Formula & Symmetry & Method & θ_Debye [K] \\
\hline
NaZnVO4 & #63 & ML-r2SCAN meta-GGA & 414 \\
CaTi2Al & #66 & ML-r2SCAN meta-GGA & 398 \\
La3Ga2Si2 & Immm & ML-r2SCAN meta-GGA & 326 \\
Sc2CrIr9 & #123 & ML-r2SCAN meta-GGA & 395 \\
Eu3Pt7B2 & #125 & ML-r2SCAN meta-GGA & 257 \\
In3Mo5Pd2F30 & #11 & ML-r2SCAN meta-GGA & 254 \\
YScS3 & #62 & ML-r2SCAN meta-GGA & 394 \\
Pb4H10ClNO & #147 & ML-r²SCAN+rVV10 & 164 \\
Zr23C6 & #225 & ML-r2SCAN meta-GGA & 385 \\
ordered Sc4SbSe1.5S1.5 & #139 & ML-r²SCAN+rVV10 & 397 \\
Y3IrPtIn3 & #174 & ML-r2SCAN meta-GGA & 246 \\
ordered MgTe0.25Se0.75 & #160 & ML-r2SCAN meta-GGA & 240 \\
BaCu(TiO3)Br2 & #57 & ML-r2SCAN meta-GGA & 291 \\
LaPd2Al2 & #139 & ML-r2SCAN meta-GGA & 219 \\
Cr8Ge & Fmm2 & ML-r2SCAN meta-GGA & 515 \\
TbZnPdGe2 & #119 & ML-r2SCAN meta-GGA & 305 \\
FrTlO2 & #166 & ML-r2SCAN meta-GGA & 193 \\
LaN4Ge & #86 & ML-r2SCAN meta-GGA & 415 \\
CaY4Bi5 & Amm2 & ML-r2SCAN meta-GGA & 204 \\
Zr4Ti2Si3CN2 & #119 & ML-r2SCAN meta-GGA & 604 \\
BaAc2Au2 & P21/m & ML-r2SCAN meta-GGA & 113 \\
YPdCuZn2 & Pm-3m & ML-r2SCAN meta-GGA & 244 \\
KAg2VSe4 & #40 & ML-r2SCAN meta-GGA & 137 \\
PdInCr4S8 & F-43m & ML-r2SCAN meta-GGA & 351 \\
Sr3HgMo2W2O16 & P-1 & ML-r2SCAN meta-GGA & 288 \\
Fe3IrAu2Al3 & #189 & ML-r2SCAN meta-GGA & 307 \\
Y3Cu3SnP3AuS16 & #1 & ML-r2SCAN meta-GGA & 269 \\
BaPtZn2 & R3m & ML-r2SCAN meta-GGA & 180 \\
Sr2LaAlSe5 & #62 & ML-r2SCAN meta-GGA & 243 \\
RbYbS2 & #166 & ML-r²SCAN+rVV10 & 258 \\
V2Ni3Si & #167 & ML-r2SCAN meta-GGA & 607 \\
SrRuIrB2 & #119 & ML-r2SCAN meta-GGA & 347 \\